Estimates from a network trained on simulations for known or invented materials.

KAg3S2 [Fd-3m, no. 227] / ML-r2SCAN meta-GGA / bulk modulus 27.9 GPa
trigonal TiTe2 (0001)/tetragonal Zr3GeO8 (103) interface / ML-r2SCAN+rVV10 (remark: this method failed a lab check) / work of separation W_sep 0.44 J m-2
Ca5Al2 [C2/c], Al and Ca on each other's sites, charge: 0 / ML-r2SCAN meta-GGA / swap energy ΔE_swap for two nearby atoms 1.87 eV
NbSI [C2/m, no. 12] / ML-r2SCAN+D4 / bulk modulus 33.6 GPa
a-(In2O3)0.553(B2O3)0.202(SiO2)0.246 / ML-r2SCAN+rVV10 (remark: a learned potential made the glass) / modulus of elasticity in tension 90 GPa
Li2TaO3 [Pc, no. 7] / ML-r2SCAN+rVV10 / predicted band gap E_g 0.72 eV
Zn6Re2PdRu2Pt4 [P-1] / ML-r2SCAN meta-GGA / bulk modulus 211 GPa
Hg0.125Zn0.875Se0.625Te0.375/InAs0.125P0.875 on GaAs0.375Sb0.625(001) / ML-HSE06+SOC (remark: this method failed a lab check) / VBM of the first layer relative to the second layer 0.07 eV
Sc5Si3 on AlSb(110) / ML-r2SCAN meta-GGA / interfacial energy 0.38 J m-2
Sc4GeAs3(111) [Pm-3m, no. 221] / ML-r2SCAN meta-GGA / specific surface energy 1.07 J m-2
HfB2/ZnS (110) / ML-r2SCAN meta-GGA / interfacial energy 1.17 J m-2
TiLu on amorphous Al2O3 / ML-r2SCAN meta-GGA (remark: a learned potential made the glass) / unrelaxed W_sep 4.04 J m-2
MgCd2Sb6 [F222, no. 22] / ML-r2SCAN+rVV10 / electron effective mass m* 0.152 m₀
NaBiTiO4 [Pbcm, no. 57] / ML-r2SCAN meta-GGA / isotopically pure average lattice thermal conductivity at room temperature (r2SCAN, BTE) 2.55 W/m-K
RuIr7 [Fm-3m], (111) surface / ML-RPBE / DFT (RPBE) adsorption energy for N* -0.20 eV
a-Bi0.73Ti0.27O0.686N0.633 / ML-r2SCAN meta-GGA (remark: a learned potential made the glass) / dielectric constant κ (static) 30.8
CaIn2Se4 [P1, no. 1] / ML-HSE06+D3 / formation enthalpy -1.06 eV/atom
Ti2SnO5 [C2/m, no. 12], Sn–Ti antisite pair, charge: 0 / ML-r2SCAN meta-GGA / swap energy ΔE_swap for two nearby atoms 1.34 eV
W5Se2 [I4/mmm, no. 139] / ML-r2SCAN meta-GGA / ρ(300 K) 54 micro-ohm cm
Ba2OTe [P4/nmm, no. 129], point defect N_O / ML-HSE06 hybrid DFT (remark: further charges may be stable) / (0/-) acceptor level above the valence band 1.85 eV
orthorhombic SrHfO3 (010)/perovskite YScO3 (100) interface / ML-r2SCAN+rVV10 (remark: this method failed a lab check) / work of separation W_sep 2.36 J m-2
Y2Ga12Cu3Au9 [P21/m] / ML-r2SCAN meta-GGA / bare plasma frequency ω_pl 4.42 eV
tetragonal MgF2 (101)/SnSe (010) [Cmcm] / ML-r2SCAN+rVV10 with HSE06 band edges / VBM of the film relative to the substrate -6.19 eV
KxAg1−xSbO3 (x = 0.5)/Sr0.5Pb0.5Zr0.75Ti0.25O3 heterojunction on CaZr0.75Ti0.25O3(001) / an ML model of a dielectric-dependent hybrid+SOC (remark: this method failed a lab check) / VBM of the first layer relative to the second layer -0.63 eV